Compound; Symmetry; Method; Real permittivity ε′ at 633 nm
trigonal Cu3TiY; P-31m; ML-r²SCAN; -5.8
Y4PtAsS2; P2/m; ML-r²SCAN; 4.0
tetragonal Mn6PZn; P4/mmm; ML-r²SCAN; 2.5
hexagonal CuZn3; P63/mmc; ML-r²SCAN; 3.4
MoFeSi2; P-6m2; ML-r²SCAN; 8.3
hexagonal BiP2Ta4Zn; P-6m2; ML-r²SCAN; 4.4
tetragonal Cr3GeSr; I4mm; ML-r²SCAN; 6.9
hexagonal Au9Ca6Cr3Fe5PtSr3; P63/mcm; ML-r²SCAN; -4.8
rhombohedral AuGa4Pd3Y2; R3; ML-r²SCAN; -9.0
tetragonal As3CaCu4; P4/mmm; ML-r²SCAN; 5.5
orthorhombic Ni3Sc2Si; Pmm2; ML-r²SCAN; -5.0
tetragonal PtSbSi5; P4/mmm; ML-r²SCAN; 6.0
monoclinic As2AuLa2; C2/m; ML-r2SCAN+rVV10; 10.9
trigonal C8Tc3U5; P3; ML-r²SCAN; 5.3
BaPd5Si; P4/mmm; ML-r²SCAN; 3.0
tetragonal Cu2GePdSe4; I-4; ML-r2SCAN+rVV10; 1.5
tetragonal GeMnZn; I4/mmm; ML-r²SCAN; 4.1
tetragonal Cu5PSn; P4/mmm; ML-r²SCAN; 3.0
tetragonal AlCo4GaW2; P4/mmm; ML-r²SCAN; 17.9
orthorhombic Cu3Hg3SSe4Te; Cmcm; ML-r²SCAN; 5.1
orthorhombic Ca2Rh3Zn; Pmm2; ML-r²SCAN; -4.7
ZrIn2; Cmmm; ML-r²SCAN; 4.8
tetragonal Cr2Ru3; I4/mmm; ML-r²SCAN; -7.3
rhombohedral Cu2SiZn4; R-3m; ML-r²SCAN; -23.9
tetragonal BaCaRuSr2; P4/mmm; ML-r²SCAN; -2.1
hexagonal ScSe; P-6m2; ML-r²SCAN; 3.4
orthorhombic SiTi2Y5; Pbam; ML-r²SCAN; -1.7
triclinic In3La2Ru2; P-1; ML-r²SCAN; 5.2
tetragonal Ni9ScZr2; P4/mmm; ML-r²SCAN; 9.1
orthorhombic Au3Bi3Ge2; Immm; ML-r²SCAN; -21.6
cubic Br12CrDy7; Im-3; ML-r2SCAN+U; 4.3
monoclinic Ca2Cr3S3Se3; C2/m; ML-r²SCAN; 8.0